These calculated values have been blurred a little, so none is exact

With approximate HSE06, we obtain for N on O's site next to Ti on Hf's site in monoclinic HfO2 a transition level above valence band (+3/+2) of 2.02 eV.